Estimates, from a fitted model

# ML-estimated highest Γ-point phonon frequency [cm⁻¹]; ML-estimated modulus of rigidity [GPa]; ML-estimated average atomic volume [Å³]; ML-estimated hardness [GPa]
RbNaO (rubidium sodium oxide) 325, 15.6, 18.82, 1.50
F6K3Sm 439, 16.0, 19.02, 1.10
Na2TeH2 [I4/mmm, No. 139] 1600, 12.2, 19.71, 0.98
Mg2MnH6 (magnesium manganese hydride) 1853, 56, 7.82, 3.95
NbBr2O [C2] 643, 19.6, 23.0, 2.88
Cs3Fe2AsF14 669, 11.7, 17.62, 1.91
Ca1.7Gd0.3CoO4 (calcium gadolinium cobalt oxide) [I4/mmm, No. 139] 690, 58, 12.04, 6.8
In2Te2O7 753, 30.8, 14.10, 4.24
MnSb3P 323, 40.5, 22.4, 3.56
DyMoS4Br 471, 15.5, 25.2, 2.00
Sc0.4Y0.6I3 (scandium yttrium iodide) 231, 8.6, 40.5, 1.00
Sr2ZnSO6 1057, 44.4, 12.35, 5.7
Hg0.77Cd0.23Se (mercury cadmium selenide) 185, 15.2, 28.4, 0.480
ZrMn3Zn2SiO12 860, 64, 11.08, 10.3
TaErSe4 247, 22.7, 24.4, 1.99
Rb3C2H2Cl9 1562, 4.36, 25.7, 0.52
As2O2F3 873, 9.3, 15.67, 1.44
Cu0.9Fe0.1O (copper iron oxide) 601, 39.3, 10.76, 5.2
HfZnAg2S4 372, 16.3, 21.7, 2.06
MnSb0.9PtC0.1 281, 32.3, 18.99, 3.88
Ca5As8 (calcium arsenide) 276, 33.5, 24.7, 3.83
Cr0.05Mo0.95As (chromium molybdenum arsenide) 319, 100, 16.10, 7.6
Cs2Sr(CO3)2 1405, 14.7, 17.37, 2.20
B2WO6 [Pca21, No. 29] 1476, 40.6, 11.55, 8.3